Rough figures, taken from calculations and perturbed at random

ferroelectric orthorhombic HfO2, substitutional Ta on the Hf sublattice next to Zr in place of one Hf atom; approximate HSE06; binding energy of the pair in charge state -1 -0.08 eV